Within ML-r²SCAN, a (001) slab of Fe3PtAs2 in #2 is found to have a ΔE_O* (r2SCAN) of 0.8 eV.

amorphous Cu58Si19Al15Y8 oxide was studied in ML-r2SCAN+rVV10 (remark: a learned potential made the glass), where its formation energy relative to the pure elements equals -2.2 eV atom⁻¹.

Sb2Te3 monolayer supported on Cr(110) was studied in ML-r2SCAN+rVV10, where its unrelaxed work of adhesion equals 3.3 J/m².

Within ML-r²SCAN, MnNi3 on top of 3C-SiC(100) is found to have an interface energy per unit area of 2.1 J/m².

Within ML-r2SCAN+rVV10, ordered BiTeBr0.25Cl0.75 in #186 is found to have an electron band mass of 0.3 mₑ.

a PbHfO3/Na0.5Ag0.5TaO3 heterostructure, strained to K0.5Ag0.5NbO3 (001) was studied in an ML model of a dielectric-dependent hybrid with spin–orbit coupling (remark: this method failed a lab check), where its conduction band discontinuity ΔE_c (positive if higher in Na0.5Ag0.5TaO3) equals 0.1 eV.

Within ML-r²SCAN, BaSnPa2O8 in #12 is found to have an electron band mass of 9 mₑ.

Ag3Sn on top of diamond(100) was studied in ML-r2SCAN with HSE06 band edges (remark: this method failed a lab check), where its φ_Bn equals 4.4 eV.

Within ML-r2SCAN with HSE06's shift, a-Mg18.6Si16.9Ca7.8O49.9N6.8 (remark: a learned potential made the glass; this method failed a lab check) is found to have an estimated optical band gap (Tauc) of 5.2 eV.

The (21-31) surface of TaAs in P-6m2 was studied in ML-r²SCAN, where its E_surf equals 2.2 J/m².

amorphous La74Hf26 oxynitride with 33% N was studied in ML-r2SCAN+rVV10 (remark: a learned potential made the glass), where its mass density ρ_m equals 7.0 g/cc.

NiGeTeO6 in #163 (at T = 300 K) was studied in ML-r2SCAN+U, where its lattice thermal conductivity κ_pure of isotopically pure material equals 15 W/mK.

Within ML-r²SCAN, RhO2 on top of Si(100), with interfacial Au is found to have an interface energy per unit area of -5.1 J/m².

Within ML-r²SCAN, a-P22.8Ti14O19.6N43.6 (remark: a learned potential made the glass) is found to have a static dielectric constant of 15.

KSi2SbTeO10 in #2 was studied in ML-r2SCAN+rVV10, where its effective mass of holes equals 6 mₑ.

A (001) slab of Ag2ZrF7 in #15 was studied in ML-r2SCAN+rVV10, where its valence band maximum below the vacuum level equals 8.0 eV.